Estimates, from a fitted model

Columns: ML-estimated C44 [gigapascals]; ML-estimated thermal conductivity [W/(m K)]; ML-estimated volume per atom [Å³]
YIn3Sb2Pd5 = 36 13.5 19.26
Ga2.925Ca0.081Mg0.069Al1.84Mn0.06Si3O12 (Ia-3d) = 80 4.46 10.08
Zr0.4Hf0.6C0.94 = 180 34.2 12.96
CsZnI3 (P63/mmc, hexagonal) = 4.1 0.401 42.4
TiSe1.7Te0.3 = 16 2.60 22.6
SiAu = 41 34.0 17.62
TiMnNb (Im-3m, cubic) = 49 20.4 15.66
Mg0.943Cu0.85Ho0.15 = 31 43.0 17.68
FeSF = 32 4.47 14.69
Rb3WBr7 = 6.9 0.67 34.5
CH0.01I0.99N = 1.9 3.73 26.4
Tl0.2Ag0.8 (P63/mmc, hexagonal) = 23 94 18.47
Ti1.6Pd0.4 (Pm-3m, cubic) = 69 17.5 16.59
Bi2Se2.1S0.9 = 19 1.01 27.6
Lu9ScPt12 = 53 14.4 19.37
Cr0.92Y0.08B2 = 160 30.8 8.15